Learned estimates of DFT results for real and hypothetical materials.

With ML-r2SCAN+rVV10, we obtain for a neutral vacant barium site in Ba<sub>2</sub>MgS<sub>3</sub> (Pnma, No. 62) (Ba-rich) a formation energy of 7.54 eV. Calculations on a neutral vacant bromine site in C<sub>14</sub>H<sub>28</sub>In<sub>3</sub>Br<sub>6</sub>O<sub>20</sub>P<sub>4</sub> (P-1, No. 2) (Br-rich) with ML-r2SCAN+rVV10 yield a formation energy of 2.02 eV. Calculations on a neutral vacant zinc site in La<sub>6</sub>ZnAs<sub>2</sub>PdO<sub>15</sub> (P2<sub>1</sub>/c, No. 14) (Zn-rich) with ML-DFT-r2SCAN yield a formation energy of 3.07 eV. With ML-DFT-r2SCAN, we obtain for a neutral vacant gallium site in ZrTaGa<sub>4</sub> (I-4m2, No. 119) (Ga-rich) a formation energy of 1.41 eV. With ML-DFT-r2SCAN, we obtain for a neutral vacant calcium site in Ca<sub>7</sub>Mn<sub>2</sub>Ge<sub>3</sub>O<sub>15</sub> (P-6, No. 174) (Ca-rich) a formation energy of 5.56 eV. With ML-DFT-r2SCAN, we obtain for a neutral vacant phosphorus site in Ca<sub>2</sub>In<sub>26</sub>MoP<sub>31</sub> (P2<sub>1</sub>/c, No. 14) (P-rich) a formation energy of 1.15 eV. With ML-DFT-r2SCAN, we obtain for a neutral vacant cadmium site in Cd<sub>3</sub>Sc<sub>2</sub>O<sub>6</sub> (I4/mmm, No. 139) (Cd-rich) a formation energy of 4.23 eV. Calculations on a neutral vacant tin site in MgBeAg<sub>2</sub>SnSe<sub>5</sub> (I-4, No. 82) (Sn-rich) with ML-DFT-r2SCAN yield a formation energy of 3.66 eV. With ML-DFT-r2SCAN, we obtain for a neutral vacant oxygen site in CsScW<sub>2</sub>O<sub>8</sub> (P-3m1, No. 164) (O-rich) a formation energy of 5.52 eV. With ML-DFT-r2SCAN, we obtain for a neutral vacant silicon site in MgCoSi (P4/nmm, No. 129) (Si-rich) a formation energy of 2.94 eV. With ML-DFT-r2SCAN, we obtain for a neutral vacant oxygen site in CuIn<sub>2</sub>GeO<sub>6</sub> (P1, No. 1) (O-rich) a formation energy of 3.40 eV. Calculations on a neutral vacant nitrogen site in Sc<sub>5</sub>Ti<sub>3</sub>N<sub>8</sub> (R-3m, No. 166) (N-rich) with ML-DFT-r2SCAN yield a formation energy of 3.75 eV.